# Output of a DFT surrogate for materials that may not exist (not calculations)

an ML model of a learned potential run on a-Ta13.7Si12Y8.6O55.2N10.5 finished: density (d) = 5.50 g cm⁻³
ML-r²SCAN run on Zr5Ge4 (P21/c, No. 14) finished: shear modulus μ = 77 GPa
ML-HSE run on RbPbF3 (rubidium lead trifluoride) (Pm-3m, No. 221) finished: high-frequency dielectric constant ε∞ = 2.62
ML-r²SCAN run on Gd2ZrPb3SeO8 (P63, No. 173) finished: hole effective mass mh* = 1.49 m₀